Predictions of a model fitted to DFT for materials that may not exist

According to ML-r2SCAN with HSE06 band edges, C on N's site in AlN (Fm-3m) (remark: further charges may be stable) has a charge-state transition level (0/-) under the CBM of 5.20 eV.